Estimates, from a fitted model

For each compound: ML-estimated formation enthalpy [eV/atom]; ML-estimated polycrystalline bulk modulus [GPa]; ML-estimated melting point [kelvins]; ML-estimated thermal conductivity [W/(cm K)]
Ga2C2O2 is -1.03 68 1326 0.211
Pm-3m CeGa3 is -0.59 81 1468 0.176
NbTi$_{1.2}$Cu$_{0.8}$ is -0.08 141 1413 0.191
Amm2 Te13N34 is 0.74 16.4 435 0.0349
Ca$_{5}$Al$_{3}$ is -0.27 36.0 1068 0.0479
YBrO is -3.31 42.9 1657 0.0388
Rb$_{4}$S$_{5}$ is -1.04 16.8 719 0.0091
Li$_{2}$Ge is -0.35 36.8 1051 0.152